crystal	space group	functional	universal anisotropic index
ScZnIn3Ga	Pm-3m	ML-r²SCAN	0.3
Sc2Pt5Ga	Cmmm	ML-r²SCAN	0.6
InRhO3	P63/mmc	ML-r²SCAN	0.4
tetragonal CaPdSi3	I4mm	ML-r²SCAN	0.17
AgBaS4	P21/c	ML-r²SCAN	0.8
hexagonal Mg3CoGa3Ge2	P-62m	ML-r²SCAN	0.23
orthorhombic ScZrPd2	Cmmm	ML-r²SCAN	0.9
orthorhombic Re2O5(SO4)2	Pba2	ML-r2SCAN+rVV10	1.4